ML-DFT (r2SCAN) gives RaTcH9 (P63/mmc) an average electron effective mass of 1.3 mₑ.